Estimates, from a fitted model

# ML-estimated direct gap [eV]; ML-estimated static dielectric constant
Cr0.01Ir0.99S2 | 1.08 16.1
Cd5Nb4O15 | 4.06 28.5
GeP2H4O9 | 7.10 5.7
Cs2NaBiBr5.21I0.79 | 3.27 10.9
Cs0.99Rb0.01O1.87 | 2.11 6.5
In0.12Sn0.88S | 1.30 43.4
CuSi4P4 | 1.45 14.3
PbZr0.9Ti0.1O3 | 3.61 111
Al1.02In1.96Ga1.02Ni0.4P3.6 | 1.52 16.4
Cs2LaF6 | 6.63 8.1
FeHg6Se5Br11 | 2.17 12.4
Cs2In2Te3Se | 2.17 8.9
Cs2AgBiI1.8F0.2Br4 | 2.40 12.9
CsBaPS4 | 3.86 9.1
Rb2Sr3HgI4Cl6 | 4.43 8.1
CrSeO | 1.22 15.7